Estimated by a model fitted to DFT

compound  space group  system  functional  result
corundum (Al2O3)  -  complex of substitutional Ba on the Al sublattice and substitutional Ti on the Al sublattice  estimated HSE06  binding energy (positive if they attract) (Ba_Al(-1) + Ti_Al(0) → Ba_Al–Ti_Al(-1)) 0.25 eV
monoclinic HfO2  P21/c  nearest-neighbour configuration of a single Sc atom replacing Hf and the P_Hf substitutional defect  ML-HSE06  binding energy associated with P_Hf(+1) + Sc_Hf(+1) → P_Hf–Sc_Hf(+2) 0.52 eV